According to ML-HSE06, orthorhombic NaLiLaBiO₄ (space group Cmc2₁) has an electronic polarizability of 13.6 Å³ per formula unit.

At the ML-r2SCAN and r2SCAN+rVV10 level, monoclinic Rb₂Hg₂PdBr₈ (space group C2/m) shows an electronic polarizability of 48.1 Å³ per formula unit.

At the ML-HSE06 level, rhombohedral Sc₆MoS₁₂ (space group R3̄) shows an electronic polarizability of 62.9 Å³ per formula unit.

At the ML-HSE06 level, rhombohedral YGa₂Ni₂GePO₁₁ (space group R3̄) shows an electronic polarizability of 19.6 Å³ per formula unit.